Estimates, from a fitted model

Slide 4: BaI1.4Br0.6 at a glance
ML-estimated band gap: 5.47 electronvolts
A: zirconium titanium oxide (Zr0.96Ti0.04O2) has an ML-estimated band gap energy of 4.01 eV.
Typical ML-estimated fundamental gap of AgCl0.8Br0.2: 3.11 electron-volts
"Ge0.14Sn0.86O","ML-estimated fundamental band gap","1.92 electron volts"
At ambient conditions the ML-estimated E_g of MnSiS3 is 2.66 eV.
Similarly, the ML-estimated band gap of LaOBr0.26I0.74 is 5.06 eV.
Among its properties, Pr3Si1.7Ge0.3S8I has an ML-estimated band gap of 3.3 eV.
ML-estimated band-gap energy of Bi0.46Sb1.54Se2.71S0.29 is 1.06 eV at RT.
Cu1.85Zn0.66Cd0.44SnS3.28Te0.82 -> ML-estimated band gap: 1.35 eV
Fe0.75Co0.25OF (ML-estimated bandgap: 2.2 eV)
Q: What is the ML-estimated band gap E_g of Bi2Cu0.01Se0.15S2.85?
A: 1.6 eV.
Per our discussion, GaN0.87P0.13 has an ML-estimated bandgap of 2.75 eV.